Estimated by a model fitted to DFT

We ran surrogate r2SCAN+rVV10 on cubic Bi2Ru2O7(110)/cubic Cs2PbCl6(110) (remark: this method failed a lab check: work of separation) and found that its interfacial work of separation is 0.97 J m⁻². When P213 PdGa(110) on P-3m1 HfSe2(0001) is calculated with surrogate r2SCAN+rVV10 (remark: this method failed a lab check: work of separation), the interfacial work of separation is 0.69 J m⁻². We ran surrogate r2SCAN+rVV10 on tetragonal V5Si3(110)/tetragonal SnO2(100) (remark: this method failed a lab check: work of separation) and found that its interfacial work of separation is 4.15 J m⁻². When Al(111) on top of rutile-structured SnO2(101) is calculated with surrogate r2SCAN+rVV10 (remark: this method failed a lab check: a work of adhesion's change between two substrates), the interfacial work of separation is 3.51 J m⁻². When Cu3Au(111) on top of Ta-ended ε-Fe2N-structured Ta2N(10−11) is calculated with surrogate r2SCAN+rVV10 (remark: this method has passed no lab check, and failed one on pairs that react), the interfacial work of separation is 3.84 J m⁻². We ran surrogate r2SCAN+rVV10 on tetragonal IrO2(101)/hexagonal ThIr5(0001) and found that its interfacial work of separation is 4.13 J m⁻². When cubic Co2FeAl(110)/cubic ScF3(110) is calculated with surrogate r2SCAN+rVV10 (remark: this method failed a lab check: work of separation), the interfacial work of separation is 0.66 J m⁻². When cubic Ni3Ge(100)/tetragonal PbTiO3(100) is calculated with surrogate r2SCAN+rVV10 (remark: this method failed a lab check: work of separation), the interfacial work of separation is 2.48 J m⁻². When P4/mmm FeNi(001) on P-62m Pd2Ge(11-21) is calculated with surrogate r2SCAN+rVV10, the interfacial work of separation is 3.36 J m⁻². When cubic MgCu2(111)/cubic CuI(111)A is calculated with surrogate r2SCAN+rVV10 (remark: this method failed a lab check: work of separation), the interfacial work of separation is 1.26 J m⁻². When I4/mcm Ta5Si3(101) on P63/mmc Cr2AlC(0001) is calculated with surrogate r2SCAN+rVV10, the interfacial work of separation is 5.24 J m⁻². We ran surrogate r2SCAN+rVV10 on tetragonal Mo5Si3(100)/orthorhombic Ca2Si(001) (remark: this method failed a lab check: work of separation) and found that its interfacial work of separation is 2.12 J m⁻². When rhombohedral Sr2NBr(0001)/cubic RbF(100) is calculated with surrogate r2SCAN+rVV10, the interfacial work of separation is 0.15 J m⁻². When hexagonal AlB2(10-12)/cubic GaSb(100) is calculated with surrogate r2SCAN+rVV10 (remark: this method failed a lab check: work of separation), the interfacial work of separation is 1.64 J m⁻². When cubic Ti2C(100)/tetragonal AuI(001) is calculated with surrogate r2SCAN+rVV10 (remark: this method failed a lab check: work of separation), the interfacial work of separation is 1.05 J m⁻². We ran surrogate r2SCAN+rVV10 on Ir(001) on top of tugarinovite-structured WO2(111) (remark: this method has passed no lab check, and failed one on pairs that react) and found that its interfacial work of separation is 2.45 J m⁻². We ran surrogate r2SCAN+rVV10 on cubic Nb(110)/cubic PbF2(111) (remark: this method failed a lab check: work of separation) and found that its interfacial work of separation is 1.6 J m⁻². When Sb(0001) on top of zabuyelite-structured Li2CO3(001) is calculated with surrogate r2SCAN+rVV10 (remark: this method failed a lab check: a work of adhesion's change between two substrates), the interfacial work of separation is 0.23 J m⁻². We ran surrogate r2SCAN+rVV10 on P4/mmm FePt(001) on P4/nmm ZrS(001) and found that its interfacial work of separation is 2.27 J m⁻². When F-43m SiC(110) on Fm-3m GeTe(100) is calculated with surrogate r2SCAN+rVV10, the interfacial work of separation is 1.56 J m⁻². We ran surrogate r2SCAN+rVV10 on tetragonal Nb4N5(100)/tetragonal NbAs(001) and found that its interfacial work of separation is 3.16 J m⁻². When cubic TiIr3(111)/cubic CuCl(110) is calculated with surrogate r2SCAN+rVV10 (remark: this method failed a lab check: work of separation), the interfacial work of separation is 1.68 J m⁻². When tetragonal CuAl2(101)/monoclinic HfO2(111) is calculated with surrogate r2SCAN+rVV10 (remark: this method failed a lab check: work of separation), the interfacial work of separation is 1.35 J m⁻². When cubic SrMg(100)/cubic NdHg(100) is calculated with surrogate r2SCAN+rVV10, the interfacial work of separation is 1.75 J m⁻². When Tl(0001) on In2O3(110) (bixbyite structure) is calculated with surrogate r2SCAN+rVV10 (remark: this method failed a lab check: a work of adhesion's change between two substrates), the interfacial work of separation is 1.01 J m⁻². We ran surrogate r2SCAN+rVV10 on cubic LiF(100)/cubic Li3Sb(100) and found that its interfacial work of separation is 0.46 J m⁻². We ran surrogate r2SCAN+rVV10 on hexagonal Tl(10-10)/cubic Mo(100) and found that its interfacial work of separation is 2.55 J m⁻². When orthorhombic WTe2(001)/orthorhombic Si2N2O(100) is calculated with surrogate r2SCAN+rVV10 (remark: this method failed a lab check: work of separation), the interfacial work of separation is 0.35 J m⁻². When tetragonal Mo5Si3(100)/cubic RuSi(100) is calculated with surrogate r2SCAN+rVV10 (remark: this method failed a lab check: work of separation), the interfacial work of separation is 4.37 J m⁻². We ran surrogate r2SCAN+rVV10 on cubic TbMg(110)/cubic Sc3InN(110) and found that its interfacial work of separation is 1.64 J m⁻². We ran surrogate r2SCAN+rVV10 on tetragonal Na4OI2(001)/rhombohedral CuAlO2(11-20) and found that its interfacial work of separation is 0.58 J m⁻². When cubic V3Sb(110)/cubic ScPd3(111) is calculated with surrogate r2SCAN+rVV10, the interfacial work of separation is 3.89 J m⁻².